Machine-learning estimates, not calculations

monoclinic ZrO2, complex of a lithium substitutional on zirconium and a sodium substitutional on zirconium
functional: ML-HSE06
binding energy (positive if they attract) (Fermi level at the conduction band's bottom): -1.34 eV

3C-SiC (space group F-43m), Al on Si's site next to Pd on C's site
functional: surrogate HSE06
binding energy (positive if they attract) (Al_Si(-1) + Pd_C(+1) → Al_Si–Pd_C(0)): 1.1 eV

sapphire (Al2O3), complex of a tin substitutional on aluminum and an yttrium substitutional on aluminum
functional: ML-predicted HSE06
binding energy (positive if they attract) (Fermi level at the valence band's top): -0.29 eV

diamond cubic Si, complex of substitutional fluorine and a hydrogen interstitial defect
functional: estimated HSE06
binding energy (positive if they attract) (F_Si(0) + H_i(+1) → F_Si–H_i(+1)): 2.43 eV